Approximate values from a learned model (not calculations).

Within ML-r2SCAN, PuCo2Pt2 (P6/mmm) is found to have a predicted band gap of 0.0 eV.